Machine-learning estimates for possibly hypothetical materials:

Ca2TeF2 (space group I4/mmm); ML-r2SCAN meta-GGA; G 31 GPa
La4Ge3S (space group Cmmm); ML-DFT (PBEsol); intrinsic resistivity at 300 K 66 uOhm cm
Sn3Sc on amorphous Al2O3; ML-r2SCAN meta-GGA (remark: a learned potential made the glass; this method failed a lab check); effective gate work function φm,eff 3.9 eV
amorphous Nb97Ti3 oxide; ML-r²SCAN+rVV10 (remark: a learned potential made the glass); density 4.1 g/cm³
ScZnNb2 (space group P4/mmm), (211) surface; ML-r2SCAN meta-GGA; E_vac − EF 3.6 eV
(001) Ba5O4In4 surface (space group I4/m); ML-r2SCAN meta-GGA; surface energy per unit area 0.4 J m-2
TiPt5Sb (space group P4/mmm); ML-r²SCAN, quasi-harmonic to first order; direction-averaged linear expansion coefficient αL(300 K) computed with the r2SCAN functional 10 ×10⁻⁶ K⁻¹
strontium pyrovanadate (space group C2/m), niobium dopant on a vanadium site; ML-HSE06 hybrid DFT (remark: further charges may be stable); acceptor ionization energy (0/-) 4.8 eV
P4O7Se (space group P-1); ML-r2SCAN meta-GGA (remark: without LO-TO splitting); highest-frequency Γ mode without LO–TO splitting 1203 cm⁻¹
Hf14Ti7Bi3P6 (space group C2/m); ML-r2SCAN meta-GGA; E_form -0.7 eV per atom
(10-11) MgAl2As2 surface (space group R-3m); ML-r2SCAN meta-GGA; VBM depth below vacuum 4.0 eV
Ru7B3(0001) on a BaSnO3(100) substrate; ML-r²SCAN+rVV10 with HSE06 band edges (remark: this method failed a lab check); electron injection barrier -0.1 eV
AlInAs2(001) [zincblende (100)]/BaNiF6(10-10) heterostructure; ML-r²SCAN+rVV10 with HSE06 band edges; VBM of the film relative to the substrate 3.4 eV
Cs2CaPuO4 (space group P21/m); ML-r2SCAN meta-GGA; hole mass 10 m₀
BAs(001) contacted by HfN; ML-r2SCAN meta-GGA; interface energy E_int 0.9 J m-2
Mo3As (space group Pm-3n); ML-r2SCAN meta-GGA; E_form 0.0 eV per atom
LuGe2 (space group I4/mmm); ML-r2SCAN meta-GGA; intraband plasma frequency 6.5 eV
V2ZnGa2MoOs (space group P63mc); ML-r2SCAN meta-GGA; predicted band gap 0.0 eV
(110) Be3Mo2O9 surface (space group P-1); ML-r2SCAN meta-GGA; VBM depth below vacuum 8.0 eV
TiRhPtGa (space group I-4m2); ML-r2SCAN meta-GGA; intraband plasma frequency 2.3 eV
Hf(0001) contact to single-layer TiS3; ML-r²SCAN+rVV10 with HSE06 band edges (remark: this method failed a lab check); electron injection barrier 0.0 eV
K3PtBi3O8 (space group R-3m); ML-r2SCAN meta-GGA; E_form -1.3 eV per atom
(101) Ba2CaYO4F surface (space group P4/mbm); ML-r2SCAN meta-GGA; surface energy per unit area 0.7 J m-2
(01-12) beryllium nitride surface (space group R-3c), from the bulk band edges; ML-HSE06 hybrid DFT; VBM depth below vacuum 5.8 eV
(001) BrFe4 surface (space group Fmmm); ML-r2SCAN meta-GGA; surface energy per unit area 0.1 J m-2
solid solution of manganese in nickel at a temperature of 550 K; ML-r2SCAN meta-GGA; grain boundary segregation free energy -0.2 eV
Hf2N2Po (space group P1); ML-r2SCAN meta-GGA; αV/3 at room temperature 7 ×10⁻⁶ K⁻¹
neodymium scandate (space group C2/m); ML-HSE06 hybrid DFT; electronic part of the relative permittivity (εel) 4.1
Si4H20I8N2O4Sb2 (space group P1); ML-r²SCAN+rVV10; conduction-band effective mass 0.8 m₀
BaCdSbF (space group Pmc21); ML-r2SCAN meta-GGA; r2SCAN-BTE orientationally averaged lattice thermal conductivity at room temperature in the isotopically pure limit 1.5 W/(m·K)
(11-20) ordered Mg0.8Cd0.2Te surface (space group R3m); ML-r2SCAN meta-GGA; VBM depth below vacuum 5.9 eV
Ir(111) contact to single-layer Bi2Se3; ML-r²SCAN+rVV10; unrelaxed separation energy per unit area 1.3 J m-2